Estimates, from a fitted model

For each compound: ML-estimated forbidden gap [eV]; ML-estimated formation enthalpy [eV atom⁻¹]
InCu0.02Na0.98Se2: 2.57 -0.95
Li0.6Ag0.4BiP2S6: 1.70 -0.43
PrRhO2.85S0.15: 1.40 -2.42
Lu2As3H3SeO11: 3.85 -1.96
Pb0.9Sr0.1S: 0.91 -0.67
CsEuY2O4: 1.52 -3.19
Cs0.8Rb0.2SnCl3: 2.90 -1.61
Pr3AsON4: 2.23 -1.60